Estimated by a model fitted to DFT

Formula; Symmetry; Case; Theory; Result
bixbyite Y2O3; -; Sb on Y's site next to Zn on Y's site; ML-HSE06; defect-pair binding energy for Sb_Y(-2) + Zn_Y(-1) → Sb_Y–Zn_Y(-3) -0.01 eV
silicon; -; Pt_Si-Si_i pair; surrogate HSE06; binding energy (attraction positive) for Pt_Si(0) + Si_i(+2) → Pt_Si–Si_i(+2) 1.85 eV
alpha-Al2O3; R-3c; complex of an I atom occupying an O site and Y replacing an Al atom; surrogate HSE06; binding energy for E_F pinned at the valence band's top 0.61 eV
tetragonal SrTiO3; I4/mcm; nearest-neighbour pair of P occupying one O site and the La_Ti substitutional defect; ML-HSE06; energy lowering upon pairing, La_Ti(-1) + P_O(-1) → La_Ti–P_O(-2) -0.3 eV
4H-SiC; P63mc; Ga on C's site next to interstitial F; estimated HSE06; defect-pair binding energy for Ga_C(-1) + F_i(+1) → Ga_C–F_i(0) 1.57 eV
α-quartz SiO2; -; interstitial Cu in the first coordination shell of interstitial F; ML-estimated HSE06; association energy for Cu_i(+1) + F_i(0) → Cu_i–F_i(+1) 1.93 eV
monoclinic ZrO2; -; Ta on Zr's site next to interstitial K; ML-predicted HSE06; binding energy (positive if they attract) (Ta_Zr(0) + K_i(+1) → Ta_Zr–K_i(+1)) 0.15 eV
beta-Si3N4; P63/m; Si monovacancy immediately neighbouring the Sc-on-Si substitution; ML-predicted HSE06; energy released by the reaction Sc_Si(-1) + v_Si(-3) → Sc_Si–v_Si(-4) -0.81 eV